Properties predicted by machine learning:

Li₂S₅O₁₆(100) slab (space group C2/c), from the bulk band edges by ML-r2SCAN meta-GGA -> ionization potential 9.24 eV
YZn(110) (Pm3̄m)/PbZrO₃(011) (Pbam) contact by ML-r2SCAN+rVV10 with HSE06 band edges (remark: this method failed a lab check) -> n-type Schottky barrier 0.55 eV
Ir(111) contact to ML MoSSe (Se side down) by ML-r2SCAN+rVV10 with HSE06 band edges (remark: this method failed a lab check) -> n-type Schottky barrier 1.02 eV
Ga₄GeSiTe₂ (space group P6₃22) by ML-r2SCAN+rVV10 -> modulus of rigidity 35.3 GPa
Ba₃Hg₂Te₂Se₂ (space group C2/c) by ML-r2SCAN and r2SCAN+rVV10 -> static ε_r 16.1
Re(0001)/tetragonal zirconia-type HfO₂(101) interface by ML-r2SCAN+rVV10 (remark: this method failed a lab check) -> interfacial cleavage energy 1.54 J m-2
Li₂AcPuF₈ (space group I4̄) by ML-r2SCAN meta-GGA -> effective mass of holes 48 m₀
Hf2Mn3Co7As3P2 (space group Amm2) by ML-r2SCAN meta-GGA -> estimated VBM–CBM gap 0.00 eV
Nb(111) (Im3̄m)/PbTiO₃(100) (P4mm) contact by ML-r2SCAN+rVV10 with HSE06 band edges (remark: this method failed a lab check) -> n-type Schottky barrier 0.33 eV
Sc₄Ru₃Au(100) slab (space group Im3̄m) by ML-r2SCAN meta-GGA -> E_vac − E_F 3.61 eV
Ta₂InRuO₆ (space group C2/c) by ML-r2SCAN and HSE06 -> static ε_r 23.3
crystalline Pt₃WN₄ on a-HfO₂ by ML-r2SCAN meta-GGA (remark: a learned potential made the glass; this method failed a lab check) -> effective metal work function 4.73 eV
W (space group Im3̄m), isolated La solute atom by ML-r2SCAN meta-GGA -> heat of solution ΔH_sol from the pure element 4.82 eV
ZrV₄Re₂Mo₂WAu₄(010) slab (space group Cmcm) by ML-r2SCAN meta-GGA -> E_vac − E_F 4.62 eV
Ni₂Zn₁₃(112̄) slab (space group P1̄) by ML-r2SCAN meta-GGA -> E_vac − E_F 4.53 eV
CaLaCrSnO₆ (space group Pc), Oᵢ diffusion, path: the easiest by ML-r2SCAN+U on a learned potential's paths -> E_m 0.91 eV
Ir₃Pb on a-HfO₂, with 7 interfacial O atoms per nm² by ML-r2SCAN meta-GGA (remark: a learned potential made the glass; this method failed a lab check) -> effective metal work function 5.39 eV
V₄SnGeC₂(101̄1) slab (space group P6̄m2) by ML-r2SCAN meta-GGA -> E_vac − E_F 4.05 eV
Hf₁₂Zr₂Fe₂Pd₅Rh₁₁ (space group Cmmm) by ML-r2SCAN meta-GGA -> electrical resistivity at 300 K 28.9 μΩ cm
ScIrF₆ (space group R3̄), Ir monovacancy, growth conditions giving the lowest defect formation energy by ML-r2SCAN with HSE06 band edges (remark: further charges may be stable) -> formation energy for E_F in the middle of the band gap -0.16 eV
Sn(101) contact to ML HfS₂ by ML-r2SCAN+rVV10 -> work of separation without relaxation 0.39 J m-2
CdAs (space group Fm3̄m) by ML-r2SCAN meta-GGA (remark: without LO-TO splitting) -> highest optical phonon frequency at Γ 147 cm⁻¹
La₂PdSiO₆(001) slab (space group Pnma), from the bulk band edges by ML-HSE06 hybrid DFT -> ionization potential 5.90 eV
Sb(011̄2) contact to ML MoSSe (S side down) by ML-r2SCAN+rVV10 with HSE06 band edges (remark: this method failed a lab check) -> n-type Schottky barrier 0.24 eV